Estimated by a model fitted to DFT

compound  theory  remark  ideal work of separation [J m⁻²]
YAlO3 (110)/SrCaGe (100)  ML-estimated r2SCAN+rVV10  -  1.54
P63/mmc Ru2B3(10-12) on Cmcm BaPdS2(010)  ML-estimated r2SCAN+rVV10  this method failed a lab check: work of separation  1.62
Pt (111)–B-type pentoxide-type Nb2O5 (110) interface  ML-estimated r2SCAN+rVV10  this method failed a lab check: a work of adhesion's change between two substrates  1.11
CaCO3 (0001)/GaF3 (0001)  ML-estimated r2SCAN+rVV10  -  1.1
Pm-3m CsPbF3(110) on P4mm BaTiO3(100)  ML-estimated r2SCAN+rVV10  -  1.37
MnPt (001)/LiF (100)  ML-estimated r2SCAN+rVV10  this method failed a lab check: work of separation  0.75
Im-3m Cs(110) on I4/mcm Ta2Ni(211)  ML-estimated r2SCAN+rVV10  -  0.92
I41/amd YSi2(001) on Pm-3m SmRh(110)  ML-estimated r2SCAN+rVV10  -  2.89